Task: estimate the ML-r2SCAN result for PrCuMnSe3 (space group P21/m).
Answer: bulk modulus K 61 GPa

Task: estimate the ML-r2SCAN result for PdVP (space group P2_13, #198).
Answer: bulk modulus K 158 GPa

Task: estimate the ML-r2SCAN result for Sc4Mg4SnC6 (space group P2/m, #10).
Answer: bulk modulus K 93 GPa

Q: What does ML-r2SCAN give for NbPd6Al (space group P4/mmm, #123)?
A: The bulk modulus K is 198 GPa.